Estimated by a model fitted to DFT

- RbTbS2 (10-14)/KLuS2 (10-14): estimated r2SCAN+rVV10 interfacial work of separation 1.1 J m⁻²
- GdSb (100)/InBr (010): estimated r2SCAN+rVV10 (remark: this method failed a lab check: work of separation) interfacial work of separation 0.8 J m⁻²